formula; space group; theory; lowest of the three principal unscreened plasma energies [eV]
tetragonal CaBa2Cu3; P4/mmm; ML-r2SCAN; 4.09
tetragonal Zr2Ti5NbPt2; P4/mbm; ML-r2SCAN; 2.19
La2IrPtGe4; P-3m1; ML-r2SCAN; 2.77
tetragonal SrCuBi2; P4/nmm; ML-r²SCAN+rVV10; 1.98